Machine-learning estimates, not calculations

## zinc-blende ZnTe, complex of Mn in an interstitial position and a missing Zn atom
surrogate HSE06 results
complex binding energy for neutral pair from neutral constituents (energy released on pairing): 2.84 eV

## θ-Al2O3 [C2/m], Si on O's site next to interstitial Be
ML-estimated HSE06 results
complex binding energy for EF at midgap (energy released on pairing): 1.46 eV

## HfSiO4 [I41/amd], Mg on Hf's site next to Ti on Si's site
estimated HSE06 results
remark: shallow levels aren't counted
E(0/-) - E_VBM: 1.05 eV

## wurtzite gallium(III) nitride, complex of F incorporated on the N sublattice and C incorporated on the Ga sublattice
surrogate HSE06 results
complex binding energy for C_Ga• + F_N•• -> (C_Ga–F_N)••• (energy released on pairing): 0.68 eV